formula, space group, case, theory, remark, result
C₁₄H₁₃BrN₂O₂S, P-1, "N–O exchange defect, charge: 0", ML-r2SCAN+rVV10, -, energy to exchange two nearby atoms 1.59 eV
ZnSnPd4Au, P1, -, ML-r²SCAN, -, plasma frequency 5.42 eV
Sn4As3 on 6H-SiC(000-1), -, -, ML-r2SCAN with HSE06 band edges, this method failed a lab check, electron barrier 1.87 eV
VSr₂Ge₃, Fmmm, (115) slab, ML-r²SCAN, -, work function 3.41 eV
K2Zn2ZrOS4, C2/m, -, ML-r²SCAN, -, mean lattice thermal conductivity with one isotope of each element at 300 K by the Boltzmann equation in r2SCAN 1.94 W/(m K)
amorphous Zn47Sn34Fe19 oxide, -, -, ML-r2SCAN+rVV10, a learned potential made the glass, Young's modulus 111 GPa
As₂HfSnW₂O₁₂, P2, -, ML-r²SCAN, -, bulk modulus 56 GPa
"amorphous lead-silicon-tellurium (38 at.% Pb, 6 at.% Si and 56 at.% Te)", -, -, ML-r2SCAN+rVV10, a learned potential made the glass, formation energy -0.20 eV/atom
Co₃Se₂, P4/nmm, -, ML-r2SCAN+rVV10, -, estimated band gap 0.00 eV
AgPd, Pm-3m, "Ag–Pd exchange defect, charge: 0", ML-r²SCAN, -, energy to exchange two nearby atoms 0.16 eV
Au₆Sn₉CuZn₄Zr₁₅, I-42m, -, ML-r²SCAN, -, formation energy -0.57 eV/atom
"amorphous silicon-arsenic-tellurium-selenium (14 at.% Si, 24 at.% As, 24 at.% Te and 38 at.% Se)", -, -, ML-r2SCAN+D3, a learned potential made the glass, estimated gap without tail states 1.53 eV
Hg₂Mg₂Ag₂Bi₃NaS₁₀, C222, (201) slab, ML-r²SCAN, -, surface energy 0.38 J/m2
Ru₂PaY₂, Fdd2, (111) slab, ML-GGA-PBEsol, -, surface energy 1.34 J/m2
"iron-nickel-carbon metallic glass (54 at.% Fe, 35 at.% Ni and 11 at.% C)", -, -, ML-r²SCAN, a learned potential made the glass; the modulus is about 15% above a fully relaxed glass's, Young's modulus 142 GPa
monolayer MoSe2 on TaS2, -, -, ML-r2SCAN+rVV10 with HSE06 band edges, this method failed a lab check, electron barrier 1.77 eV
Ag₃Sr₂O₉, I23, "O vacancy (V_{O}) diffusion, path: the easiest", ML-r2SCAN on a learned potential's paths, -, migration barrier 0.84 eV
Zr₄Zn₂Tc₄Ge₃Os₃, P6₃mc, -, ML-r²SCAN, -, formation energy -0.44 eV/atom
CoNi₂Ba, R-3m, "Ni–Co exchange defect, charge: 0", ML-r²SCAN, -, energy to exchange two nearby atoms 0.09 eV
PdTe on Si(111), -, -, ML-r2SCAN with HSE06 band edges, this method failed a lab check, electron barrier 0.62 eV
RuVSi, Pnma, (100) slab, ML-r²SCAN, -, work function 3.81 eV
a-Ta-Al-Si-O (cation ratio Ta:Al:Si = 40:40:20), -, -, ML-HSE, a learned potential made the glass, estimated gap with tail states 4.91 eV
LaH₂ in contact with AlGaN₂(000-1), -, -, ML-r2SCAN with HSE06 band edges, this method failed a lab check, electron barrier 1.98 eV
a-B₁₉.₈Sc₁₀.₃Si₉.₅O₅₂.₅N₇.₈, -, -, ML-r²SCAN, a learned potential made the glass, static dielectric constant 7.34
Mg₁₈Ca₁₂GeSe₁₅S₁₆, P31m, -, ML-r²SCAN, -, electronic permittivity by r2SCAN 5.00
Hf2In5As3Se3S4, C2/m, -, ML-r²SCAN, -, formation energy -0.88 eV/atom
SnGaAgO₂, Pca2₁, (010) slab, ML-r2SCAN+rVV10, -, surface energy 0.54 J/m2
La₃I, Cmcm, -, ML-r²SCAN, -, estimated band gap 0.00 eV
CrLi₂O₂, Immm, -, ML-r2SCAN+U, -, hole mass 4.5 m_e
La2Zr2O7, C2/m, -, ML-vdW-DF3-opt2, -, estimated band gap 4.05 eV
R-3c Ti2O3(01-12) on Fd-3m LaMg2(110), -, -, ML-r2SCAN+rVV10, this method failed a lab check, work of separation 1.67 J/m²
"film of cubic TiRu(110) on tetragonal Sr₂TiO₄(001), coincidence cell 2", -, -, ML-r2SCAN+rVV10 with HSE06 band edges, this method failed a lab check, electron barrier -0.06 eV